Machine-learning estimates, not calculations

* quartz-type germanium oxide, C-N pair (C(O)–N(i)): ML-hybrid DFT (HSE06) E_b for (C(O)–N(i))[+3] formed from C(O)[+2] + N(i)[+1] (energy released on pairing) 2.18 eV
* beta-gallia, Cl-Te pair (Cl(O)–Te(O)): ML-predicted hybrid DFT (HSE06) E_b for Fermi energy at the conduction band edge (energy released on pairing) 0.15 eV
* Cu2O [Pn-3m], Sc migration by the interstitial mechanism, cuprite, charge +3: ML-estimated DFT (r2SCAN) migration barrier 0.57 eV
* hexagonal lanthanum(III) oxide, Si-Ta pair (Si(La)–Ta(La)): ML-predicted hybrid DFT (HSE06) (remark: shallow levels aren't counted) ε(-1/-3) − E_v 5.08 eV